Estimates for ideal, clean interfaces

crystal; theory; remark; work of separation [J m-2]
Cmcm TiSi2(010) on I-42m NiSi3P4(100); ML-estimated r2SCAN+rVV10; this method failed a lab check: work of separation; 2.27
P63/mmc Ti3SiC2(0001) on Pbca ZnAs(001); ML-estimated r2SCAN+rVV10; this method failed a lab check: work of separation; 3
I4/mcm Ta2Ni(211) on Pm-3m TbMg(100); ML-estimated r2SCAN+rVV10; -; 3.38
Fd-3m LaPt2(111) on Pm-3m VIr3(111); ML-estimated r2SCAN+rVV10; -; 3.79
Im-3m V(110) on P4/mmm MnIr(110); ML-estimated r2SCAN+rVV10; -; 5.5
F-43m LiZnN(110) on Pmc21 ScAlN2(010) [wurtzite (10-10)]; ML-estimated r2SCAN+rVV10; -; 2.29
Pnma Ir2Si(100) on P4/nmm LaSF(101); ML-estimated r2SCAN+rVV10; this method failed a lab check: work of separation; 1.82
Pnma Ni2Si(101) on F-43m ZnTe(111)A; ML-estimated r2SCAN+rVV10; this method failed a lab check: work of separation; 1.28